Calculated results with some random noise added

## monoclinic HfO2 (P21/c), W on Hf's site next to a vacancy of Hf
approximate HSE06 hybrid DFT results
remark: W_Hf–v_Hf(+2) can rearrange into a lower defect; the host may rearrange around W_Hf–v_Hf(+2); a lower state of W_Hf–v_Hf(+2) may be missing; the host may rearrange around W_Hf–v_Hf(+1); W_Hf–v_Hf can rearrange into a lower defect
(+2/+1) level relative to the valence band maximum: 0.53 eV

## 3C-silicon carbide, interstitial hydrogen atom next to the silicon vacancy
approximate HSE06 hybrid DFT results
remark: v_Si–H_i can rearrange into a lower defect; v_Si can rearrange into a lower defect
association energy (neutral defects, energy released on pairing): 5.23 eV